Output of a DFT surrogate for materials that may not exist

According to ML-r²SCAN+rVV10, BaCaS2 (P4/nmm) has a hole effective mass mh* of 0.9 m_e. According to ML-r²SCAN+U+rVV10, trigonal zinc(II) bromide (ZnBr2) (P-3m1) has a bulk modulus K of 26 GPa. At the ML-r²SCAN+rVV10 level, niobium (110) in contact with niobium carbide (110) (rock salt type) (remark: this method failed a lab check) shows a work of separation of 5.1 J/m2. At the ML-r2SCAN level, BaNb deposited on amorphous alumina (remark: a learned potential made the glass; this method failed a lab check) shows a gate electrode EWF of 3.2 eV. At the ML-r2SCAN level, cubic PdPtAuGe (F-43m) shows a ΔEf of -0.2 eV atom⁻¹. According to an ML model of a learned potential, amorphous As79Ti21 oxide has a ρ_mass of 3.7 g/cm3. According to ML-r²SCAN+rVV10, a-Zr0.33Mg0.29La0.29Si0.09O1.299N0.177 (remark: a learned potential made the glass) has a mass density ρm of 5.0 g/cm3. At the ML model of the study of adsorption in HSE06+D4 (starting from r²SCAN's structures) level, a (01-12) slab of rhombohedral calcium sulphite (CaSO3) (R32) shows a HSE06-D4 adsorption energy of OH of 1.5 eV.